monoclinic Zn4HfN4 [C2/m]
functional: ML-r2SCAN+rVV10
bulk modulus: 147 GPa